Estimates for ideal, clean interfaces

| compound | functional | remark | result |
|---|---|---|---|
| Fm-3m NdS(100) on Fm-3m NdTe(100) | ML-predicted r2SCAN+rVV10 | - | ideal work of separation (W_sep) 0.84 J/m^2 |
| P4/nmm PaAs2(001) on Fm-3m Pd(100) | ML-predicted r2SCAN+rVV10 | - | ideal work of separation (W_sep) 3.51 J/m^2 |
| tetragonal NbTe4 (100)/bcc Nb (110) | ML-predicted r2SCAN+rVV10 | - | ideal work of separation (W_sep) 1.99 J/m^2 |
| tetragonal NbPd3 (112)/fcc Pt (110) | ML-predicted r2SCAN+rVV10 | - | ideal work of separation (W_sep) 4.36 J/m^2 |
| hexagonal Be (0001)/rhombohedral RbSmO2 (0001) | ML-predicted r2SCAN+rVV10 | this method failed a lab check: work of separation | ideal work of separation (W_sep) 0.46 J/m^2 |
| P4/mmm CoPt(101) on F-43m HfPdSn(100) | ML-predicted r2SCAN+rVV10 | this method failed a lab check: work of separation | ideal work of separation (W_sep) 3.6 J/m^2 |
| hexagonal ZrB2 (10-11)/cubic SiC2N4 (110) | ML-predicted r2SCAN+rVV10 | this method failed a lab check: work of separation | ideal work of separation (W_sep) 1.15 J/m^2 |
| spinel ZnRh2O4 (100)/loellingite FeAs2 (101) | ML-predicted r2SCAN+rVV10 | - | ideal work of separation (W_sep) 2.41 J/m^2 |
| P63/mmc Zn(0001) on R-3m CdCl2(0001) | ML-predicted r2SCAN+rVV10 | this method failed a lab check: work of separation | ideal work of separation (W_sep) 0.26 J/m^2 |
| hexagonal Hf (0001)/hexagonal Pm (0001) | ML-predicted r2SCAN+rVV10 | - | ideal work of separation (W_sep) 2.74 J/m^2 |
| hexagonal Ru (10-10)/orthorhombic Ru2Si (010) | ML-predicted r2SCAN+rVV10 | - | ideal work of separation (W_sep) 5.11 J/m^2 |
| cubic MgPd (110)/marcasite-type NiSb2 (010) | ML-predicted r2SCAN+rVV10 | - | ideal work of separation (W_sep) 1.61 J/m^2 |
| Al (111)/TaN-terminated Ta2N (11−21) interface | ML-predicted r2SCAN+rVV10 | this method has passed no lab check, and failed one on pairs that react | separation work 3.05 J/m^2 |
| hexagonal Zr (0001)/cubic RbF (100) | ML-predicted r2SCAN+rVV10 | this method failed a lab check: work of separation | ideal work of separation (W_sep) 0.69 J/m^2 |
| hexagonal NbN (10-11)/WC-type ZrTe (10-11) | ML-predicted r2SCAN+rVV10 | - | ideal work of separation (W_sep) 3.02 J/m^2 |
| cubic PbS (100)/cubic Ag2O (100) | ML-predicted r2SCAN+rVV10 | - | ideal work of separation (W_sep) 1.32 J/m^2 |
| trigonal CaCd2P2 (10-11)/trigonal Se (10-10) | ML-predicted r2SCAN+rVV10 | - | ideal work of separation (W_sep) 0.51 J/m^2 |
| hexagonal Mg (0001)/orthorhombic ZnSiN2 (010) | ML-predicted r2SCAN+rVV10 | this method failed a lab check: work of separation | ideal work of separation (W_sep) 1.48 J/m^2 |
| body-centered tetragonal In (110)/tetragonal VNi3 (101) | ML-predicted r2SCAN+rVV10 | - | ideal work of separation (W_sep) 3.41 J/m^2 |
| rhombohedral Y2C (0001)/antifluorite K2S (111) | ML-predicted r2SCAN+rVV10 | this method failed a lab check: work of separation | ideal work of separation (W_sep) 0.23 J/m^2 |
| body-centered tetragonal In (101)/monoclinic NbAs2 (001) | ML-predicted r2SCAN+rVV10 | - | ideal work of separation (W_sep) 1.96 J/m^2 |
| tetragonal PbTiO3 (100)/pyrite-type PtAs2 (110) | ML-predicted r2SCAN+rVV10 | - | ideal work of separation (W_sep) 0.84 J/m^2 |
| tetragonal CuAl2 (101)/cubic PbTe (111) | ML-predicted r2SCAN+rVV10 | this method failed a lab check: work of separation | ideal work of separation (W_sep) 0.74 J/m^2 |
| hexagonal PtSn (10-10)/cubic TlBr (110) | ML-predicted r2SCAN+rVV10 | this method failed a lab check: work of separation | ideal work of separation (W_sep) 0.79 J/m^2 |